Predictions of a model fitted to DFT (not simulated directly).

Crystal & Symmetry & Case & Method & Result \\
\hline
NaBr(110)/LiC(112) & - & - & ML-r2SCAN+rVV10 with HSE06 band edges & valence offset (film less substrate) -0.13 eV \\
Ba4Ti3Nb2O15 & R-3m & - & ML-HSE06 & electronic permittivity 5.01 \\
La5Al8Ge18Ir19 & Pmmm & (201) surface & ML-BEEF-vdW, on RPBE's structures & adsorption energy of H by BEEF-vdW -0.59 eV \\
CsNbF6(110) & P42/mcm & from the bulk band edges & ML-HSE06 & ionization energy 10.77 eV \\